Surrogate-model predictions

compound	theory	remark	work of separation [J/m²]
P-3m1 Sc2C(10-10) on Fm-3m DyH2(111)	surrogate r²SCAN+rVV10	-	1.56
HfIr3(100) [Pm-3m]/chrome carbide (001) [Pnma] interface	surrogate r²SCAN+rVV10	-	6.36
Nb2AlC(0001) [P63/mmc]/Zr5Ge3(0001) [P63/mcm] interface	surrogate r²SCAN+rVV10	-	4.19
F-43m AlP(100) on Fm-3m Li2Te(111)	surrogate r²SCAN+rVV10	-	0.91
thorium dioxide (110) [Fm-3m]/BiAlO3(11-20) [R3c] interface	surrogate r²SCAN+rVV10	-	1.58
VNi3(001) [I4/mmm]/vanadium aluminum carbide (0001) [P63/mmc] interface	surrogate r²SCAN+rVV10	-	5.87
tantalum nitride (100) [Fm-3m]/indium monosulfide (010) [Pnnm] interface	surrogate r²SCAN+rVV10	this method failed a lab check: work of separation	1.74
I4/mmm MoSi2(001) on Fm-3m Na2O(111)	surrogate r²SCAN+rVV10	this method failed a lab check: work of separation	0.72